Machine-learning estimates, not calculations

cubic Y2O3, Ga on O's site next to interstitial O
functional: ML-estimated HSE06
stabilization energy of the pair in Ga_O(+3) + O_i(-2) → Ga_O–O_i(+1): 3.79 eV

rutile GeO2, Al at a site normally held by Ge and P substituting for O on neighbouring sites
functional: ML-HSE06
binding energy of the complex formed via Al_Ge(-1) + P_O(-1) → Al_Ge–P_O(-2): -0.73 eV

bixbyite In2O3 (Ia-3), O at a site normally held by In immediately neighbouring a single F interstitial
functional: ML-predicted HSE06
binding energy (positive if they attract) (O_In(+2) + F_i(0) → O_In–F_i(+2)): 1.08 eV

β-Ga2O3 (C2/m), Ag_Ga-Si_Ga complex
functional: ML-estimated HSE06
binding energy associated with Ag_Ga(0) + Si_Ga(+1) → Ag_Ga–Si_Ga(+1): 0.34 eV